Neural-network predictions for real and hypothetical materials (not simulated directly).

Crystal  Symmetry  Functional  Static εr
magnesium aluminum tungsten oxide MgAlW3O8  P21/c, No. 14  ML-r2SCANh  12.0
magnesium niobium oxide MgNb2O4  Pnnm, No. 58  ML-DFT (r2SCAN)  12.1
Li2Ni2(SO4)3  Cc  ML-r2SCAN+U, with HSE06's ε∞  6.8
RbAgZrSeS2  P21/m  ML-r2SCAN and r2SCAN+rVV10  20.3
strontium iridium vanadium oxide SrIrVO6  C2, No. 5  ML-hybrid DFT (HSE06)  17.7
AuB3O6  P63/m, No. 176  ML-DFT (r2SCAN)  4.95
iron scandium tantalum oxide FeScTaO5  P21, No. 4  ML-r2SCAN+U and PBEsol+U  21.5
Cd2Pt(BO3)2  P21/c, No. 14  ML-r2SCAN and HSE06  8.4